Surrogate-model predictions

{"formula": "interface between CuPd(110) and wolframite-structured magnesium tungstate (−111)", "xc": "ML-estimated r2SCAN+rVV10", "remark": "this method failed a lab check: a work of adhesion's change between two substrates", "interfacial work of separation [J m-2]": 0.9}
{"formula": "film of cubic zinc sulfide (110) on rhombohedral sodium lutetium sulfide (0001)", "xc": "ML-estimated r2SCAN+rVV10", "interfacial work of separation [J m-2]": 0.3}
{"formula": "film of hexagonal YGa2(11-20) on α-Pt2Si(101)", "xc": "ML-estimated r2SCAN+rVV10", "interfacial work of separation [J m-2]": 3}
{"formula": "Pm-3m TbMg(100) on F-43m ScPdSb(110)", "xc": "ML-estimated r2SCAN+rVV10", "remark": "this method failed a lab check: work of separation", "interfacial work of separation [J m-2]": 2.4}
{"formula": "R-3m Sb(0001) on P2/c GdTaO4(010)", "xc": "ML-estimated r2SCAN+rVV10", "remark": "this method failed a lab check: work of separation", "interfacial work of separation [J m-2]": 0.3}
{"formula": "R-3m CuInO2(01-12) on Fddd Ag2SO4(001)", "xc": "ML-estimated r2SCAN+rVV10", "interfacial work of separation [J m-2]": 0.9}
{"formula": "film of trigonal hafnium ditelluride (0001) on rhombohedral TlErS2(0001)", "xc": "ML-estimated r2SCAN+rVV10", "remark": "this method failed a lab check: work of separation", "interfacial work of separation [J m-2]": 0.2}
{"formula": "film of hexagonal beryllium(0001) on hexagonal LaGa2(10-11)", "xc": "ML-estimated r2SCAN+rVV10", "interfacial work of separation [J m-2]": 2.2}
{"formula": "film of bcc niobium(110) on L12 ThRh3(110)", "xc": "ML-estimated r2SCAN+rVV10", "interfacial work of separation [J m-2]": 5}
{"formula": "film of cubic niobium-tin(111) on trigonal IrGe4(10-10)", "xc": "ML-estimated r2SCAN+rVV10", "interfacial work of separation [J m-2]": 3.4}
{"formula": "film of cubic titanium cobalt antimonide (110) on cubic potassium hexachloropalladate(IV) (110)", "xc": "ML-estimated r2SCAN+rVV10", "interfacial work of separation [J m-2]": 1.9}
{"formula": "film of tetragonal tin monoxide (001) on spinel zinc chromite (100)", "xc": "ML-estimated r2SCAN+rVV10", "interfacial work of separation [J m-2]": 0.9}
{"formula": "film of cubic lanthanum monotelluride (100) on fluorite-type nickel disilicide (111)", "xc": "ML-estimated r2SCAN+rVV10", "interfacial work of separation [J m-2]": 1.8}
{"formula": "film of rhombohedral bismuth(0001) on monoclinic Ni3Sn4(001)", "xc": "ML-estimated r2SCAN+rVV10", "interfacial work of separation [J m-2]": 0.9}
{"formula": "film of orthorhombic ScAlN2(100) [wurtzite (11-20)] on trigonal germanium dioxide (10-10)", "xc": "ML-estimated r2SCAN+rVV10", "interfacial work of separation [J m-2]": 3}
{"formula": "film of tetragonal rubidium tetrafluoroaluminate (001) on ferroelectric orthorhombic hafnium oxide (110)", "xc": "ML-estimated r2SCAN+rVV10", "interfacial work of separation [J m-2]": 0.3}